Estimated by a model fitted to DFT

ML-predicted HSE06 gives the nearest-neighbour configuration of a single B atom replacing Si and the Li_Si substitutional defect in orthorhombic Si2N2O a pair binding energy (B_Si(-1) + Li_Si(-2) → B_Si–Li_Si(-3)) of -0.64 eV. estimated HSE06 predicts that the nearest-neighbour pair of one B atom in place of a host Be atom and Ni at an interstitial site in wurtzite BeO in P63mc has a pair binding energy (B_Be(-3) + Ni_i(-2) → B_Be–Ni_i(-5)) of 1.32 eV.